Machine-learning estimates for possibly hypothetical materials (not simulated directly)

## ScNi4P2 in R-3m
ML-r²SCAN results
compression modulus: 178 GPa

## SiSnBi4Pb5F13 in No. 2
ML-r²SCAN results
compression modulus: 25.4 GPa

## W2TaAlO8 in No. 13
ML-r2SCAN+U results
remark: without LO-TO splitting
highest Γ-point phonon frequency: 846 cm⁻¹

## TlLuBa2O4 in No. 123
ML-HSE06 results
predicted band gap: 1.76 eV